Surrogate-model predictions for materials that may not exist (not simulated directly).

## Y₂GeC (space group P2₁/m, #11)
ML-DFT-r2SCAN results
cohesive energy: 5.7 eV atom⁻¹

## Y3P4Si4 (space group Immm)
ML-DFT-r2SCAN results
cohesive energy: 4.8 eV atom⁻¹

## Tl2WO4 (space group P-1)
ML-DFT-r2SCAN results
cohesive energy: 5.1 eV atom⁻¹

## GdLuO₃ (space group R3, #146)
ML-DFT-r2SCAN results
cohesive energy: 7.2 eV atom⁻¹